Machine-learning estimates, not calculations

Formula, Symmetry, System, Method, Migration barrier [eV]
fcc platinum, -, chromium–vacancy pair moving on the platinum sublattice, ML-estimated r2SCAN meta-GGA, 1.27
4H-silicon carbide, -, "calcium–vacancy pair moving on the carbon sublattice, q=+2", ML-r2SCAN meta-GGA, 5.02
rock-salt titanium nitride, -, palladium–vacancy pair moving on the nitrogen sublattice, ML-estimated r2SCAN meta-GGA, 3.35
corundum alumina, -, "strontium–vacancy pair moving on the aluminum sublattice, q=-4", surrogate HSE06 hybrid DFT, 2.65
monoclinic hafnium oxide, -, "tungsten diffusing interstitially, q=+3", surrogate r2SCAN meta-GGA, 2.76
ZrO2, P21/c, "Mo migration by the interstitial mechanism, monoclinic, charge +3", ML-predicted r2SCAN meta-GGA, 2.48
BN, F-43m, "Ru migration by the interstitial mechanism, zinc-blende, charge +3", ML-predicted HSE06 hybrid DFT, 2.82
AlAs, F-43m, "La migration by the interstitial mechanism, zinc-blende, charge +3", ML-predicted HSE06 hybrid DFT, 1.57
rutile titanium dioxide, -, "fluorine diffusing interstitially, q=+1", ML-estimated r2SCAN meta-GGA, 1.5
SnO, P4/nmm, "Pt migration by the interstitial mechanism, tetragonal, charge 0", estimated HSE06 hybrid DFT, 0.92
orthorhombic yttrium fluoride, -, "scandium diffusing interstitially, q=+3", ML-HSE06 hybrid DFT, 1.88
SnO2, P42/mnm, "Br migration by the interstitial mechanism, rutile, charge +1", ML-r2SCAN meta-GGA, 0.54
LiTaO3, R3c, "Ge migration by the interstitial mechanism, rhombohedral, charge 0", ML-predicted r2SCAN meta-GGA, 0.86
ZnO, P63mc, "Cu migration by the interstitial mechanism, wurtzite, charge +2", ML-estimated r2SCAN meta-GGA, 0.52
bulk 2H-tungsten disulfide, -, "arsenic diffusing interstitially, q=+3", estimated r2SCAN meta-GGA, 1.27
wurtzite beryllium oxide, -, "phosphorus–vacancy pair moving on the oxygen sublattice, q=-1", ML-predicted r2SCAN meta-GGA, 5.1